Within ML-DFT-r2SCAN, NaAl(SeO4)2 (#164) is found to have a hole DOS mass mdh of 5.4 mₑ.